Learned estimates of DFT results for known or invented materials (not simulated directly).

We ran ML-r2SCAN on dilute-limit Ga incorporation in bcc calcium and found that its ΔH_sol (elemental solute reference) is -0.30 eV.

When the (100) surface plane of Mg₄Cd₂N (magnesium cadmium nitride) (space group I4₁/amd) is calculated with ML-r²SCAN+rVV10, the surface energy γ is 1.03 J/m2.

When Ba₅Ru₂O₁₀ (barium ruthenium oxide) (space group C222₁) is calculated with ML-HSE06, the predicted energy gap is 2.58 eV.

When V₂ZrBi intermetallic (space group P4/mmm) is calculated with ML-r2SCAN, the predicted energy gap is 0.00 eV.

We ran ML-r²SCAN+rVV10 on TiAlN₂(001) (P4/mmm) [rock salt (100)] on Ag₂GeS₃(100) (Cmc2₁) (remark: this method failed a lab check) and found that its interface separation energy is 1.44 J/m2.

We ran ML-r²SCAN+rVV10 with HSE06 band edges on Pm-3n Mo3Si(110) on F-43m BN(110) (remark: this method failed a lab check) and found that its Ec − EF at the interface is 3.04 eV.

We ran ML-r2SCAN on AgCu5 (space group Amm2) and found that its Drude plasma frequency is 8.33 eV.

When a N-on-Te substitution in Mg₇Zn₂As₂Te₆ (space group P3̄m1) is calculated with ML-r²SCAN+rVV10 with HSE06 band edges (remark: further charges may be stable), the (-1/0) level relative to the valence band maximum is 0.03 eV.

When Sr₂Pt₂Sn intermetallic (space group Fdd2) is calculated with ML-r2SCAN, the Drude plasma frequency is 2.01 eV.

When CaCr₄Re₂Sb₂O₁₈ (space group P1̄) is calculated with ML-r2SCAN, the static relative permittivity is 18.2.

We ran ML-r²SCAN+U+rVV10 on cesium tetrabromomanganate(II) (space group I4₁/amd) and found that its predicted energy gap is 4.36 eV.

When amorphous Ge21Si40Te33Sb6 is calculated with ML-r2SCAN (remark: a learned potential made the glass), the static relative permittivity εr is 18.1.

When TlScF6 (space group R-3) is calculated with ML-r²SCAN+rVV10, the shear modulus is 23.6 GPa.

When lithium rubidium sulfate (space group P6₃) is calculated with ML-r2SCAN, the average electron effective mass is 0.56 m_e.

When LiAu₃Ga intermetallic (space group P2₁3) is calculated with ML-r2SCAN, the ρ(300 K) is 30.6 μΩ-cm.

We ran ML-r2SCAN on a Ta₂AlC contact on c-BN(110) and found that its specific interface energy γi is 3.00 J/m2.

When an Y-site vacancy in YCu₃Sc₂S₆ (yttrium copper scandium sulfide) (space group P2/m) is calculated with ML-HSE06 (remark: further charges may be stable), the (0/+1) level relative to the valence band maximum is 0.13 eV.

We ran ML-r²SCAN with HSE06 band edges on a VRh contact on silicon(100) (remark: this method failed a lab check) and found that its Ec − EF at the interface is 0.55 eV.

We ran ML-r2SCAN on dilute-limit As incorporation in gold (space group Fm3̄m) and found that its ΔH_sol (elemental solute reference) is 0.94 eV.

When amorphous Zn66S24Sn10 oxide is calculated with ML-r2SCAN (remark: a learned potential made the glass), the static relative permittivity εr is 10.8.

We ran ML-r2SCAN on PbAs2O6 (space group C2/c) and found that its static relative permittivity is 14.9.

When Si₀.₁As₀.₁₃Te₀.₇₇ glass is calculated with an ML model of a learned potential, the ρ is 5.26 g cm⁻³.

We ran ML-r2SCAN on the (011) surface plane of Hf₃Pt₄Si₄ (hafnium platinum silicide) (space group Immm) and found that its r²SCAN adsorption energy of H is -0.56 eV.

We ran ML-r²SCAN+rVV10 with HSE06 band edges on a rhodium(001) coating on beryllium aluminate (101) (olivine structure) and found that its Ec − EF at the interface is 4.92 eV.

We ran ML-HSE06 on a W-on-Nb substitution in ScNbS₄ (scandium niobium sulfide) (space group C2/c) (remark: further charges may be stable) and found that its (-1/0) level relative to the valence band maximum is 1.53 eV.

We ran ML-r²SCAN+rVV10 on Si₀.₆Bi₀.₁₅La₀.₁₅Al₀.₁O₁.₈ glass (remark: a learned potential made the glass) and found that its Young modulus is 66 GPa.

When Mg₂TeO₅ (space group Cmcm) is calculated with ML-r²SCAN+rVV10 (remark: without LO-TO splitting), the maximum zone-center phonon frequency (no LO-TO splitting) is 826 1/cm.

We ran ML-r2SCAN on the (001) surface plane of Zr₄PN (space group Imma) and found that its surface energy γ is 1.80 J/m2.

We ran an ML model of a dielectric-dependent hybrid+SOC on the strontium zirconate–strontium stannate heterointerface on a (001) SrTiO₃ substrate (remark: this method failed a lab check) and found that its band offset CBM(SrSnO₃) − CBM(SrZrO₃) is -1.56 eV.

We ran ML-r2SCAN on the (1-10) surface of Rb4V2CoO7 (space group P-1) and found that its surface energy γ is 0.33 J/m2.

We ran ML-r2SCAN on K2RbLiSi27Ge9 (space group P-1) and found that its effective mass of a hole (m*h) is 0.50 m_e.

When ordered CsI₀.₆₂₅Br₀.₃₇₅ (space group R3̄m) is calculated with ML-r²SCAN+rVV10, the average electron effective mass is 0.38 m_e.